| formula | space group | system | method | remark | result |
|---|---|---|---|---|---|
| Sr4BeSc7O3(BO3)8F | R3 | - | ML-r2SCAN | - | predicted bandgap energy 4.83 eV |
| Ca₃CoO₄ | #220 | Ca_Co–Co_Ca double antisite, charge: 0 | ML-r2SCAN | - | E_f (close antisite pair) 1.38 eV |
| HgCdPBr (2L) | - | - | ML-r2SCAN+rVV10 | this method failed a lab check | work of separation 0.361 J/m^2 |
| TiN(001)/scheelite-type SrMoO₄(001) | - | - | ML-r2SCAN+rVV10 with HSE06 band edges | - | electron injection barrier 0.44 eV |
| NaCuO₂ (100) | #58 | - | ML-r2SCAN | - | VBM depth below vacuum 6.01 eV |
| TiBe₂ | #191 | - | ML-r2SCAN | - | rigidity modulus 127 GPa |
| Mn₂CoPd | #3 | - | ML-r2SCAN | - | E_form -0.20 eV/atom |
| Sc₄Ir₄SnSb₃ | #215 | - | ML-r2SCAN | - | E_form -0.99 eV/atom |
| Zn6Ag2P | Fm-3m | (001) surface | ML-r2SCAN | - | work function Φ 4.33 eV |
| In₀.₆₈₇₅Ga₀.₃₁₂₅As₀.₅P₀.₅/InAs heterostructure, strained to ZnTe (001) | - | - | ML-HSE06 with spin–orbit coupling | this method failed a lab check | valence band offset ΔEv (positive if lower in InAs) -0.05 eV |
| V₁₂Ag₃C₈ | #193 | neutral Ag vacancy, Ag-rich chemical potentials | ML-r2SCAN | - | ΔEf 0.78 eV |
| melt-quenched amorphous Si₀.₀₈As₀.₁Se₀.₇S₀.₁₂ | - | - | ML-r2SCAN+D3 | a learned potential made the glass | form. energy -0.06 eV/atom |
| film of MoSe₂(0001) on Ge(110), lattice match 3 | - | - | ML-r2SCAN+rVV10 with HSE06 band edges | - | valence band offset ΔEv (positive if lower in Ge) -0.70 eV |
| LaHfTa₃O₁₁ (100) | #5 | from the bulk band edges | ML-r2SCAN | - | VBM depth below vacuum 7.61 eV |
| K3GeO3 | R-3 | - | ML-r2SCAN+rVV10 | - | rigidity modulus 20.5 GPa |
| ThHf₃Nb₄ (0001) | #166 | - | ML-r2SCAN | - | work function Φ 2.95 eV |
| InAs/In0.375Al0.625As0.875Sb0.125 on In0.3125Al0.6875As0.875P0.125(001) | - | - | ML-HSE06 with spin–orbit coupling | this method failed a lab check | valence band offset ΔEv (positive if lower in In₀.₃₇₅Al₀.₆₂₅As₀.₈₇₅Sb₀.₁₂₅) 0.27 eV |
| PdSn₄ contact to AlN(0001̄) | - | - | ML-r2SCAN with HSE06 band edges | this method failed a lab check | electron injection barrier 2.96 eV |
| ZrRhSi2 | Pnma | (100) surface | ML-r2SCAN | - | surface formation energy 2.01 J/m^2 |
| K₃ReO₅ (101) | #113 | - | ML-r2SCAN | - | VBM depth below vacuum 4.17 eV |
| HgAl₄Se₇ | #7 | - | ML-r2SCAN+rVV10 | without LO-TO splitting | highest-frequency Γ mode without LO–TO splitting 424 cm⁻¹ |
| alpha-Cu₂As₂O₇ | - | neutral As vacancy, As-rich chemical potentials | ML-r2SCAN | - | ΔEf 7.20 eV |
| amorphous Fe75B16C9 | - | - | ML-r2SCAN | a learned potential made the glass | energy of formation from the elements 0.11 eV/atom |
| La₃PtBi | #63 | - | ML-r2SCAN+rVV10 | - | E_form -1.03 eV/atom |